Estimates, from a fitted model

Property summary for Yb0.3Pt0.24Pd3.76Sb12 (space group Im-3): ML-estimated coefficient of linear thermal expansion, 16 10⁻⁶/K. Property summary for LiN: ML-estimated coefficient of linear thermal expansion, 32 10⁻⁶/K. Property summary for BaSi<sub>4</sub>N<sub>6</sub>: ML-estimated coefficient of linear thermal expansion, -3.6 10⁻⁶/K.